These calculated values have been blurred a little, so none is exact

## 4H-SiC in P63mc, P on C's site next to interstitial C
approximate HSE06 results
binding energy ((P_C-C_i) (q = -1) from P_C (q = +1) + C_i (q = -2), positive = bound): 1.07 eV

## m-HfO2, Sc at the Hf position adjacent to a Cu interstitial defect
approximate HSE06 results
binding energy ((Sc_Hf-Cu_i) (q = 0) from Sc_Hf (q = -1) + Cu_i (q = +1), positive = bound): 0.87 eV